Estimates for ideal, clean interfaces

formula & functional & remark & work of separation [J/m²] \\
\hline
cubic Ag₂O(110) covered by cubic ZnS(110) & ML-r²SCAN+rVV10 & - & 1.14 \\
tetragonal BaO₂(001) covered by rhombohedral B₆O(0001) & ML-r²SCAN+rVV10 & - & 2.43 \\
hexagonal Ti₂GaN(0001) covered by orthorhombic RuB₂(110) & ML-r²SCAN+rVV10 & - & 5.92 \\
tetragonal FeGa₃(101) covered by orthorhombic Zn₂SnO₄(010) [spinel (110)] & ML-r²SCAN+rVV10 & - & 2.9 \\
C2/m Ta2Te3(20-1) on I4/mcm KInTe2(110) & ML-r²SCAN+rVV10 & this method failed a lab check: work of separation & 0.25 \\
cubic Na(110) covered by hexagonal Cd(101̄1) & ML-r²SCAN+rVV10 & - & 0.88 \\
P4/mmm CuAu(110) on Pm-3m Ti3InN(100) & ML-r²SCAN+rVV10 & - & 2.98 \\
N-terminated ε-TaN-type TaN(112̄1) with a Ba(110) overlayer & ML-r²SCAN+rVV10 & this method has passed no lab check, and failed one on pairs that react & 2.26 \\
cubic Ti₃InN(100) covered by cubic NdCd(110) & ML-r²SCAN+rVV10 & - & 2.27 \\
tetragonal NiF₂(100) covered by hexagonal InGaO₃(101̄2) & ML-r²SCAN+rVV10 & - & 0.83 \\
rhombohedral NaHoS₂(0001) covered by monoclinic Y₂Si₂O₇(110) & ML-r²SCAN+rVV10 & - & 0.71 \\
orthorhombic SrSnO₃(001) covered by cubic HfIr₃(110) & ML-r²SCAN+rVV10 & this method failed a lab check: work of separation & 2.8 \\
P63/mmc BaAgP(0001) on R-3m TlBiTe2(0001) & ML-r²SCAN+rVV10 & - & 1.18 \\
cubic AlP(110) covered by cubic KF(100) & ML-r²SCAN+rVV10 & - & 0.63 \\
orthorhombic Na₂PtO₂(001) covered by cubic LaBi(100) & ML-r²SCAN+rVV10 & this method failed a lab check: work of separation & 0.99 \\
tetragonal CuAlTe₂(110) covered by cubic LuRh₂(110) & ML-r²SCAN+rVV10 & this method failed a lab check: work of separation & 2.19 \\
orthorhombic ScSi(001) covered by tetragonal W₅Si₃(100) & ML-r²SCAN+rVV10 & - & 2.22 \\
I41md TaP(103) on Fm-3m Rb2S(110) & ML-r²SCAN+rVV10 & this method failed a lab check: work of separation & 0.74 \\
rhombohedral Sr₂NI(101̄4) covered by tetragonal Hf₅Te₄(110) & ML-r²SCAN+rVV10 & this method failed a lab check: work of separation & 0.6 \\
tetragonal Tb₂O₂Te(103) covered by hexagonal Ti₂GaN(0001) & ML-r²SCAN+rVV10 & this method failed a lab check: work of separation & 2.3 \\
cubic YSe(100) covered by tetragonal WSi₂(101) & ML-r²SCAN+rVV10 & - & 2.12 \\
tetragonal Ba₃SiO₅(112) covered by cubic PdAs₂(110) & ML-r²SCAN+rVV10 & this method failed a lab check: work of separation & 0.57 \\
Fm-3m Rh2P(111) on R-3 NiTiO3(0001) & ML-r²SCAN+rVV10 & this method failed a lab check: work of separation & 1.3 \\
cubic FeRh(110) covered by orthorhombic NiGe(101) & ML-r²SCAN+rVV10 & - & 3.27 \\